Properties predicted by machine learning for real and hypothetical materials (not simulated directly).

- Ca3NdC3 in Cmcm: ML-r²SCAN (remark: without LO-TO splitting) highest Γ-point phonon frequency 1316 1/cm
- Cs3AgV4O12 in Im-3, #204: ML-HSE (remark: without LO-TO splitting) highest Γ-point phonon frequency 1004 1/cm
- MnTeO3 (001) in Pnma, #62: ML-r2SCAN+U VBM depth below vacuum 5.34 eV
- AlAs0.875Sb0.125/Al0.4375Ga0.5625As on InP(110): ML-HSE06+SOC (remark: this method failed a lab check) CBM of Al0.4375Ga0.5625As relative to AlAs0.875Sb0.125 -0.30 eV
- BiScO4 in Cmmm, #65, Mg-on-Sc substitution: ML-r2SCAN with HSE06 band edges (remark: further charges may be stable) (0/1-) CTL above the VBM 0.64 eV
- Cs28Ir7Ru (02-21) in P-3, #147: ML-r2SCAN+rVV10 E_vac − E_F 1.93 eV
- amorphous La2O3–SiO2–TiO2 (65.3 mol% La2O3, 18.2 mol% SiO2, 16.5 mol% TiO2): ML-r2SCAN+rVV10 (remark: a learned potential made the glass) ΔE_form -3.64 eV/atom
- CsKCrO4 in P2_1/m, #11: ML-r²SCAN electron effective mass 11.4 m0
- Na2Y2Ga8Ag (111) in Cm, #8: ML-r²SCAN surface energy 0.82 J/m^2
- Hf4Ag7Pd20Ru (11-21) in P-62m, #189: ML-r²SCAN E_vac − E_F 4.64 eV
- Zn3Te2S in Cc, #9, Te-on-Zn antisite, in the growth limit that most favours this defect: ML-r2SCAN+rVV10 with HSE06 band edges (remark: further charges may be stable) formation energy for E_F in the middle of the band gap 2.19 eV
- MgZnO (12.5% Mg)/Mg0.125Cd0.0625Zn0.8125O heterojunction on a (0001) In0.125Ga0.875N substrate: ML-HSE06+SOC (remark: this method failed a lab check) VBM of Mg0.125Zn0.875O relative to Mg0.125Cd0.0625Zn0.8125O -0.02 eV
- CuNb2O6 in C2/m, Cu and Nb on each other's sites, charge: 0: ML-r²SCAN energy cost of swapping two nearby atoms 1.87 eV
- CaPt2O4 (001) in I4_1/a, #88: ML-r²SCAN E_vac − E_F 5.44 eV
- amorphous As33Sb14Si15S33Se5: ML-r2SCAN+D3 (remark: a learned potential made the glass) energy of formation per atom -0.21 eV/atom
- amorphous Sb48Se52 (at.%): ML-r²SCAN (remark: a learned potential made the glass) static dielectric constant 29.3